Surrogate-model predictions

β-BaO₂H₂ (001)/cubic RbCaF₃ (100) interface by surrogate r2SCAN+rVV10 → work of separation 0.79 J m-2
Sn (100)/Ti-terminated Ti₂SC (0001) (211 MAX structure) interface by surrogate r2SCAN+rVV10 (remark: this method has passed no lab check, and failed one on pairs that react) → work of separation 3.47 J m-2
antifluorite Ir₂P (110)/trigonal NiTe₂ (0001) interface by surrogate r2SCAN+rVV10 → work of separation 1.7 J m-2
hexagonal Hf₅Si₃ (10-10)/hexagonal TiB₂ (0001) interface by surrogate r2SCAN+rVV10 → work of separation 5.54 J m-2
WC-type ZrTe (10-10)/tetragonal Zn₃P₂ (001) interface by surrogate r2SCAN+rVV10 (remark: this method failed a lab check: work of separation) → work of separation 0.58 J m-2
I41/amd Mo2N(001) on P6222 TaGe2(0001) by surrogate r2SCAN+rVV10 → work of separation 3.44 J m-2
Sb (0001)/PdSi (011) (MnP structure) interface by surrogate r2SCAN+rVV10 (remark: this method has passed no lab check, and failed one on pairs that react) → work of separation 0.92 J m-2
hexagonal ScB₂ (0001)/orthorhombic MgTe₂O₅ (010) interface by surrogate r2SCAN+rVV10 (remark: this method failed a lab check: work of separation) → work of separation 5.02 J m-2
orthorhombic FeB (110)/tetragonal V₅Si₃ (100) interface by surrogate r2SCAN+rVV10 → work of separation 4.67 J m-2
Td-TaIrTe₄ (001)/pyrochlore Bi₂Ru₂O₇ (111) interface by surrogate r2SCAN+rVV10 → work of separation 0.75 J m-2
bcc Cr (100)/hexagonal NbN (10-10) interface by surrogate r2SCAN+rVV10 → work of separation 4.28 J m-2
cubic YMg (110)/hexagonal Dy (10-10) interface by surrogate r2SCAN+rVV10 → work of separation 1.99 J m-2
Im-3m Ta(110) on P6/mmm HfB2(0001) by surrogate r2SCAN+rVV10 → work of separation 7.12 J m-2
Pm-3n Nb3Sn(100) on Pm-3m TbMg(110) by surrogate r2SCAN+rVV10 → work of separation 2.43 J m-2
hexagonal Co (10-10)/cubic InP (110) interface by surrogate r2SCAN+rVV10 (remark: this method failed a lab check: work of separation) → work of separation 2.1 J m-2
orthorhombic PtSi (100)/rhombohedral TlErS₂ (0001) interface by surrogate r2SCAN+rVV10 (remark: this method failed a lab check: work of separation) → work of separation 0.45 J m-2
AlB2-type YbSi₂ (11-21)/antifluorite Ir₂P (110) interface by surrogate r2SCAN+rVV10 → work of separation 3.38 J m-2
TiSi₂ (001) [Fddd]/hexagonal HfB₂ (0001) interface by surrogate r2SCAN+rVV10 → work of separation 4.7 J m-2
La(001) on Nb2O5(110) (B-type pentoxide structure) by surrogate r2SCAN+rVV10 (remark: this method failed a lab check: a work of adhesion's change between two substrates) → work of separation 2.66 J m-2
tetragonal CdSnAs₂ (110)/tetragonal InGaAs₂ (100) [zincblende (110)] interface by surrogate r2SCAN+rVV10 → work of separation 1.43 J m-2
hexagonal Ho (0001)/hexagonal CaAgAs (0001) interface by surrogate r2SCAN+rVV10 (remark: this method failed a lab check: work of separation) → work of separation 1.91 J m-2
trigonal Ta₂C (0001)/trigonal Tm₂O₂S (0001) interface by surrogate r2SCAN+rVV10 (remark: this method failed a lab check: work of separation) → work of separation 2.75 J m-2
P63/mmc Zr2InN(10-10) on Cmcm HfSi2(021) by surrogate r2SCAN+rVV10 → work of separation 1.91 J m-2
cubic La (111)/cubic FeCo (110) interface by surrogate r2SCAN+rVV10 → work of separation 3.36 J m-2
Pm-3m YAg(110) on Im-3m Ta(100) by surrogate r2SCAN+rVV10 → work of separation 2.67 J m-2
CsCl-type NdCd (110)/monoclinic ZrSe₃ (001) interface by surrogate r2SCAN+rVV10 (remark: this method failed a lab check: work of separation) → work of separation 1.78 J m-2
Im-3m Ta(100) on Pnma SrH2(001) by surrogate r2SCAN+rVV10 (remark: this method failed a lab check: work of separation) → work of separation 1.62 J m-2
hexagonal Tc (0001)/fcc Au (110) interface by surrogate r2SCAN+rVV10 → work of separation 3.19 J m-2
P42/mnm RuO2(100) on Pnma GaO2H(100) by surrogate r2SCAN+rVV10 (remark: this method failed a lab check: work of separation) → work of separation 2.07 J m-2
WC-type MoP (0001)/cubic HfRu (100) interface by surrogate r2SCAN+rVV10 → work of separation 5.02 J m-2
rhombohedral BaTiF₆ (11-20)/cubic SrS (100) interface by surrogate r2SCAN+rVV10 → work of separation 0.4 J m-2
fcc Cu (100)/trigonal SnS₂ (0001) interface by surrogate r2SCAN+rVV10 (remark: this method failed a lab check: work of separation) → work of separation 1.39 J m-2